Approximate values from a learned model for possibly hypothetical materials

ML-r2SCAN meta-GGA run on orthorhombic Ni₃Sb₄As₈Pd₂₁ in #38 finished: plasma energy = 3.17 eV
ML-r2SCAN meta-GGA run on rhombohedral Pt₃Al₄Sc₂HfCa₄ in #166 finished: plasma energy = 2.48 eV
ML-r2SCAN meta-GGA run on monoclinic Li-V-Co-Au compound LiV₇Co₃Au₉ in #8 finished: plasma energy = 2.19 eV
ML-r2SCAN meta-GGA run on monoclinic Th₃Zr₃In₂Sb₄Pt₄ in #13 finished: plasma energy = 1.99 eV
ML-r2SCAN meta-GGA run on tetragonal magnesium manganese palladium carbide MgMnPd₂C in #123 finished: plasma energy = 3.28 eV
ML-r2SCAN meta-GGA run on V8Mo3 in C2/m finished: plasma energy = 5.29 eV
ML-r²SCAN+rVV10 run on orthorhombic Sn₄As₃Te in #47 finished: plasma energy = 6.94 eV
ML-r2SCAN meta-GGA run on orthorhombic Ac-Al compound AcAl₂ in #63 finished: plasma energy = 3.35 eV